Rough figures, taken from calculations and perturbed at random

{"formula": "monoclinic HfO2", "case": "defect pair of substitutional Y on the Hf site and substitutional Si on the Hf site", "xc": "approximate HSE06", "association energy (energy released on pairing) for Fermi energy at mid-gap [eV]": 0.47}